A fitted model's guesses for known or invented materials

## Pt(001) on top of Ti-terminated Ti2SnC(0001)
ML-r²SCAN+rVV10 results
remark: this method failed a lab check
work of separation (WoS): 6.3 J m⁻²

## Ag(001) on top of LiNbO3(11−20)
ML-r²SCAN+rVV10 results
remark: this method failed a lab check
work of separation (WoS): 0.6 J m⁻²

## RuAl(110) on top of Ta-terminated tungsten carbide-structured TaN(10−11)
ML-r²SCAN+rVV10 results
remark: this method failed a lab check
work of separation (WoS): 4.4 J m⁻²

## Al3Sc(111) on CuAlO2(01−12) (delafossite structure)
ML-r²SCAN+rVV10 results
remark: this method failed a lab check
work of separation (WoS): 1.3 J m⁻²

## NiAl(110) on top of N-terminated ε-TaN-structured TaN(11−21)
ML-r²SCAN+rVV10 results
remark: this method failed a lab check
work of separation (WoS): 2.5 J m⁻²

## Rh(111) on TaN(110) (rock salt structure)
ML-r²SCAN+rVV10 results
remark: this method failed a lab check
work of separation (WoS): 4.8 J m⁻²

## Pt(111) on top of TaSi2(0001)
ML-r²SCAN+rVV10 results
remark: this method failed a lab check
work of separation (WoS): 5.2 J m⁻²

## Sb(0001) on top of Hf-terminated SrHfO3(010)
ML-r²SCAN+rVV10 results
remark: this method failed a lab check
work of separation (WoS): 0.4 J m⁻²

## Bi(0001) on top of O-terminated PtCoO2(0001)
ML-r²SCAN+rVV10 results
remark: this method failed a lab check
work of separation (WoS): 1.6 J m⁻²

## Be(0001) on top of B-terminated MgB2(10−14)
ML-r²SCAN+rVV10 results
remark: this method failed a lab check
work of separation (WoS): 2.4 J m⁻²

## Pt3Sn(111) on top of Ti-terminated Ti5Si3(10−11)
ML-r²SCAN+rVV10 results
remark: this method failed a lab check
work of separation (WoS): 4.2 J m⁻²

## Li(110) on Al-ended Ti3AlC2(0001) (312 MAX structure)
ML-r²SCAN+rVV10 results
remark: this method failed a lab check
work of separation (WoS): 1.8 J m⁻²

## CuZn(110) on top of Sn-terminated Zr2SnC(0001)
ML-r²SCAN+rVV10 results
remark: this method failed a lab check
work of separation (WoS): 2.2 J m⁻²

## Sb(0001) on ZrO2(110) (polar orthorhombic hafnia structure)
ML-r²SCAN+rVV10 results
remark: this method failed a lab check
work of separation (WoS): 0.5 J m⁻²

## Ru(0001) on top of NaF(001)
ML-r²SCAN+rVV10 results
remark: this method failed a lab check
work of separation (WoS): 0.4 J m⁻²

## Bi(0001) on MoSi2(110) (molybdenum disilicide structure)
ML-r²SCAN+rVV10 results
remark: this method failed a lab check
work of separation (WoS): 1.1 J m⁻²